At room temperature, Ag0.32Pt0.68 has an ML-estimated thermal expansion coefficient of 10 ×10⁻⁶ K⁻¹.
Zr2CrKSe6 is known to have a room-temperature ML-estimated linear thermal expansion coefficient of 25 ppm/°C.